Surrogate-model predictions for possibly hypothetical materials.

With ML-r²SCAN, we obtain for Ta₃Hf₄Au [Pmmm] an imaginary part of the interband dielectric function at 1.25 eV of 31.5.
With ML-r²SCAN, we obtain for LaMgGa4 [P6/mmm] an imaginary part of the interband dielectric function at 1.25 eV of 41.1.
Calculations on NdThNi4 [P6/mmm] with ML-r²SCAN yield an imaginary part of the interband dielectric function at 1.25 eV of 33.9.
Calculations on Gd₁₄Zn₂MoPd₁₁ [I4̄m2] with ML-r²SCAN yield an imaginary part of the interband dielectric function at 1.25 eV of 24.0.
With ML-r²SCAN, we obtain for La₃Mg₂AgAu₂Sr [Amm2] an imaginary part of the interband dielectric function at 1.25 eV of 25.5.
Calculations on YMg₂Pt₃ [P4/mmm] with ML-r²SCAN yield an imaginary part of the interband dielectric function at 1.25 eV of 25.2.
With ML-r²SCAN, we obtain for V9Co8Si4Ni3 [Fd-3m] an imaginary part of the interband dielectric function at 1.25 eV of 43.6.
Calculations on SrMnCoP₂ [I4̄m2] with ML-r²SCAN yield an imaginary part of the interband dielectric function at 1.25 eV of 15.1.
Calculations on TaPb₉Zn₂ [P4/mmm] with ML-r²SCAN yield an imaginary part of the interband dielectric function at 1.25 eV of 52.5.
Calculations on ScSn₂Bi₂ [Cmcm] with ML-r2SCAN+rVV10 yield an imaginary part of the interband dielectric function at 1.25 eV of 52.8.
Calculations on La₆RuPt₃ [P2₁/c] with ML-r²SCAN yield an imaginary part of the interband dielectric function at 1.25 eV of 27.6.
With ML-r2SCAN+rVV10, we obtain for Y₆As₅S [P6₃/mmc] an imaginary part of the interband dielectric function at 1.25 eV of 2.01.
With ML-r²SCAN, we obtain for Zn2InMo3Rh6 [Cmmm] an imaginary part of the interband dielectric function at 1.25 eV of 42.7.
Calculations on BaNb2 [Cmcm] with ML-r²SCAN yield an imaginary part of the interband dielectric function at 1.25 eV of 27.8.
Calculations on ScTiCu3Pd9Rh [Pmmm] with ML-r²SCAN yield an imaginary part of the interband dielectric function at 1.25 eV of 40.8.
With ML-r²SCAN, we obtain for TiRu₄Mo [F4̄3m] an imaginary part of the interband dielectric function at 1.25 eV of 67.
With ML-r²SCAN, we obtain for RuGaAl4 [P6322] an imaginary part of the interband dielectric function at 1.25 eV of 21.4.
Calculations on LaCuBi2 [P4/nmm] with ML-r2SCAN+rVV10 yield an imaginary part of the interband dielectric function at 1.25 eV of 11.9.
Calculations on Mg₈Zn₂Ag [C2/m] with ML-r²SCAN yield an imaginary part of the interband dielectric function at 1.25 eV of 47.7.
With ML-r²SCAN, we obtain for Pd₄AuGaO [Cmcm] an imaginary part of the interband dielectric function at 1.25 eV of 29.3.
With ML-r²SCAN, we obtain for Ca₂MgRhGe₂ [P4̄m2] an imaginary part of the interband dielectric function at 1.25 eV of 15.7.
Calculations on Zn₆Ti₅Al [C2/m] with ML-r²SCAN yield an imaginary part of the interband dielectric function at 1.25 eV of 29.2.
With ML-r²SCAN, we obtain for Ba₄Mg₃Pd [P4/mmm] an imaginary part of the interband dielectric function at 1.25 eV of 10.4.
Calculations on TiVTc2 [Immm] with ML-r²SCAN yield an imaginary part of the interband dielectric function at 1.25 eV of 26.3.